At the ML model of a dielectric-dependent hybrid with spin–orbit coupling level, the β-Al0.25In0.5Ga1.25O3/β-Al1.25In0.5Ga0.25O3 heterojunction, strained to β-Al0.5In0.25Ga1.25O3 (−201) (remark: this method failed a lab check) shows an electron barrier from the first layer into the second of 0.65 eV. According to an ML model of a dielectric-dependent hybrid with spin–orbit coupling, the K0.5Na0.5TaO3/PbTiO3 heterojunction, strained to PbZr0.5Sn0.5O3 (001) (remark: this method failed a lab check) has an electron barrier from the first layer into the second of -0.35 eV. At the ML model of a dielectric-dependent hybrid with spin–orbit coupling level, the β-Al1.25Ga0.75O3/β-Al0.25In0.5Ga1.25O3 heterojunction, strained to β-Al1.25Ga0.75O3 (010) (remark: this method failed a lab check) shows an electron barrier from the first layer into the second of -1.79 eV. At the ML model of a dielectric-dependent hybrid with spin–orbit coupling level, the β-Al0.5Ga1.5O3/β-Al1.25In0.5Ga0.25O3 heterojunction, strained to β-Ga2O3 (001) (remark: this method failed a lab check) shows an electron barrier from the first layer into the second of 0.07 eV. According to an ML model of a dielectric-dependent hybrid with spin–orbit coupling, the β-Al0.75Ga1.25O3/β-AlGaO3 heterojunction, strained to β-In0.25Ga1.75O3 (−201) (remark: this method failed a lab check) has an electron barrier from the first layer into the second of 0.25 eV. According to an ML model of a dielectric-dependent hybrid with spin–orbit coupling, the BiScO3/BiAl0.5Y0.5O3 heterojunction, strained to SrSnO3 (001) (remark: this method failed a lab check) has an electron barrier from the first layer into the second of -0.14 eV. At the ML model of a dielectric-dependent hybrid with spin–orbit coupling level, PbZr0.25Ge0.75O3/CaSnO3 on LaSc0.25In0.75O3(001) (remark: this method failed a lab check) shows an electron barrier from the first layer into the second of 0.07 eV. At the ML model of a dielectric-dependent hybrid with spin–orbit coupling level, the LaAl0.75Sc0.25O3/SrSnO3 heterojunction, strained to PbTiO3 (001) (remark: this method failed a lab check) shows an electron barrier from the first layer into the second of -2.19 eV.